I4/mcm TiSb2(110)/F-43m TiPtSn(100) interface; ML-r2SCAN+rVV10 (remark: this method failed a lab check); work of separation: 2.21 J/m²
junction between BaTi0.25Hf0.75O3 and AgTaO3 grown on SrTiO3(001); an ML model of a dielectric-dependent hybrid with spin–orbit coupling (remark: this method failed a lab check); hole barrier from the first layer into the second: -0.71 eV
Ba2PtSi3 (Pmm2); ML-r²SCAN; plasma frequency: 2.84 eV
a-Zr0.7Ge0.3O2 on a GaN substrate; ML-r2SCAN with hybrid band edges (remark: a learned potential made the glass; this method failed a lab check); electron barrier: 1.57 eV
NaAuGa2Te4 (No. 82), (100) surface; ML-RPBE; adsorption energy of H by RPBE: 0.49 eV
amorphous Si74Al24Sn2 oxide; ML-r2SCAN+rVV10 (remark: a learned potential made the glass); density: 2.42 g/cm³
amorphous Al0.9Hf0.1O1.55 on InP; ML-r2SCAN with hybrid band edges (remark: a learned potential made the glass; this method failed a lab check); electron barrier: 2.94 eV
Ca2FeGeSi (No. 12); ML-HSE06; predicted band gap: 0.00 eV
Ca6Sb3As (P21/c); ML-r2SCAN+rVV10; mean lattice thermal conductivity with one isotope of each element at 300 K by the Boltzmann equation in r2SCAN: 0.88 W/(m K)
a-SiHfON (21.3 at.% Si, 16.1 at.% Hf, 38.2 at.% O and 24.4 at.% N); ML-r2SCAN+rVV10 (remark: a learned potential made the glass); density: 5.87 g/cm³
Pt(NO3)2 (P21/c); ML-r2SCAN and r2SCAN+rVV10; electronic permittivity: 3.78
CdGaAlS4 (No. 62), (100) surface; ML-r2SCAN+rVV10; ionization potential: 6.77 eV
SrTe3O8 (No. 84); ML-r2SCAN+rVV10; hole mass: 1.75 m_e
Zr3Ga2 on a SiGe(110) substrate; ML-r2SCAN with HSE06 band edges (remark: this method failed a lab check); electron barrier: 0.53 eV
amorphous Co-B-Si alloy (26 at.% B and 13 at.% Si, balance Co); ML-r²SCAN (remark: a learned potential made the glass); formation energy: -0.09 eV/atom
Sc4NiRh2Zn (R-3m); ML-r²SCAN; predicted band gap: 0.00 eV
Si (elemental silicon) (No. 63), As substitutional (AsSi); ML-r2SCAN with HSE06 band edges (remark: further charges may be stable); transition level above valence band (+1/0): 1.00 eV
Ca5Zn2Cd3P3H5N2 (Cc); ML-r²SCAN; energy of formation: -0.70 eV per atom
junction between β-Al1.25In0.25Ga0.5O3 and β-Al1.25In0.5Ga0.25O3 grown on β-In0.25Ga1.75O3(001); an ML model of a dielectric-dependent hybrid with spin–orbit coupling (remark: this method failed a lab check); electron barrier from the first layer into the second: -0.15 eV
film of AgMg(110) on Ga2O3(01−12) (corundum type); ML-r2SCAN+rVV10 with HSE06 band edges; electron barrier: 0.68 eV
PaVO5 (No. 62), (101) surface, from the bulk band edges; ML-HSE06; ionization potential: 9.23 eV
amorphous niobium aluminum hafnium oxide (Al/(Nb+Al+Hf) = 0.25, Hf/(Nb+Al+Hf) = 0.15); ML-r2SCAN with HSE06's shift (remark: a learned potential made the glass; this method failed a lab check); predicted Tauc gap: 4.29 eV
GaAsSe (No. 198); ML-r²SCAN; mean electron mass: 0.43 electron masses
BiLiO4 (P-1); ML-r²SCAN; mean lattice thermal conductivity with one isotope of each element at 300 K by the Boltzmann equation in r2SCAN: 3.16 W/(m K)